A fitted model's guesses (not calculations).

Calculations on LiIn₄GaSe₈ [#111] with ML-r²SCAN and r²SCAN+rVV10 yield an electronic contribution to the dielectric constant of 6.5. Calculations on ScVSe₂S₂ [#141] with ML-r2SCAN yield an electronic contribution to the dielectric constant of 12. With ML-r2SCAN, we obtain for NaDyBe₄ZnTe₇ [#14] an electronic contribution to the dielectric constant from r2SCAN of 7.1. With ML-r2SCAN, we obtain for K3TaO4 [I-42m] an electronic contribution to the dielectric constant from r2SCAN of 2.5. With ML-HSE06, we obtain for SrMnSb₂O₆ [#15] an electronic contribution to the dielectric constant of 3.7. With ML-r2SCAN, we obtain for BaTeS3 [Pnma] an electronic contribution to the dielectric constant from r2SCAN of 5.8. Calculations on Rh₂SiSe₅ [#2] with ML-r2SCAN yield an electronic contribution to the dielectric constant of 14. Calculations on V₂Ga₁₁Rh₁₁O₃₆ [#44] with ML-r²SCAN+U and HSE06 yield an electronic contribution to the dielectric constant of 5.1. With ML-HSE06, we obtain for Sr₂Ga₂O₅ [#61] an electronic contribution to the dielectric constant of 3.2. Calculations on Ba₃Bi(BO₃)₃ [#148] with ML-r2SCAN yield an electronic contribution to the dielectric constant of 3.5. With ML-r2SCAN, we obtain for Fr3K13Mg3H8Cl14 [Pnma] an electronic contribution to the dielectric constant from r2SCAN of 2.5. With ML-HSE06, on the structure from r²SCAN+U, we obtain for MgAlS3O8 [Cmc21] an electronic contribution to the dielectric constant of 2.6. Calculations on CaZn10Se5S6 [Fdd2] with ML-HSE06 yield an electronic contribution to the dielectric constant of 5.5. Calculations on BaZn₂P₂ [#164] with ML-r2SCAN yield an electronic contribution to the dielectric constant of 11. Calculations on BaLuCuO2(BO3) [P4bm] with ML-r²SCAN and HSE06 yield an electronic contribution to the dielectric constant of 3.9. Calculations on CuHPO₄ [#148] with ML-HSE06 yield an electronic contribution to the dielectric constant of 2.7. With ML-r²SCAN+U and HSE06, we obtain for Sr₆ScCr(BO₃)₆ [#148] an electronic contribution to the dielectric constant of 3.1. Calculations on ZnAl₂GeN₄ [#82] with ML-r2SCAN yield an electronic contribution to the dielectric constant from r2SCAN of 4.8. Calculations on Na₂MnSn₂S₆ [#12] with ML-r2SCAN yield an electronic contribution to the dielectric constant from r2SCAN of 5.9. Calculations on Pb2Mo3O8 [P-1] with ML-HSE06, on the structure from r²SCAN+U yield an electronic contribution to the dielectric constant of 6.0. With ML-r²SCAN+U and HSE06, we obtain for NaLaIrSbO6 [P21] an electronic contribution to the dielectric constant of 4.9. Calculations on BiGaF₆ [#148] with ML-HSE06 yield an electronic contribution to the dielectric constant of 2.5. Calculations on RbLiTeO₃·2H₂O [#1] with ML-HSE06 yield an electronic contribution to the dielectric constant of 2.6. Calculations on SrCa₂O₃ [#12] with ML-HSE06 yield an electronic contribution to the dielectric constant of 3.4. Calculations on HgInAsSe [#160] with ML-HSE06 yield an electronic contribution to the dielectric constant of 11. With ML-r²SCAN+U and HSE06, we obtain for GdCu₃Cr₄O₁₂ [#204] an electronic contribution to the dielectric constant of 7.3. Calculations on Mo₂Ag₂I₅ [#33] with ML-r2SCAN yield an electronic contribution to the dielectric constant of 5.8. With ML-r²SCANh, we obtain for BeZn₈Cd₂SnS₁₂ [#85] an electronic contribution to the dielectric constant of 5.7. With ML-r2SCAN, we obtain for FeIn₃₁O₃₂ [#107] an electronic contribution to the dielectric constant from r2SCAN of 5.5. With ML-HSE06, we obtain for Gd₂OSe₂ [#62] an electronic contribution to the dielectric constant of 6.1. With ML-r2SCAN, we obtain for BaAlGeH [#156] an electronic contribution to the dielectric constant from r2SCAN of 13. Calculations on TiSn₁₅S₃₂ [#166] with ML-r2SCAN yield an electronic contribution to the dielectric constant of 7.1.